Surrogate-model predictions

- 4H-silicon carbide [P63mc, no. 186], pair made of a Cl atom occupying a C lattice site and an O atom occupying a C lattice site (ClC–OC): ML-hybrid DFT (HSE06) (remark: shallow levels aren't counted) transition level above valence band (+5/+3) 0.49 eV
- ferroelectric orthorhombic hafnium oxide, pair made of a Lu atom occupying a Hf lattice site and a Ta atom occupying a Hf lattice site (LuHf–TaHf): estimated hybrid DFT (HSE06) (remark: shallow levels aren't counted) transition level above valence band (-4/-5) 5.68 eV